Surrogate-model predictions

estimated r2SCAN+rVV10 predicts that a film of body-centered cubic K(100) on hexagonal Dy(10-10) has a work of separation per unit area of 0.59 J m-2.
estimated r2SCAN+rVV10 predicts that a film of B2 SmRh(110) on antifluorite Na2O(111) (remark: this method failed a lab check: work of separation) has a work of separation per unit area of 1.07 J m-2.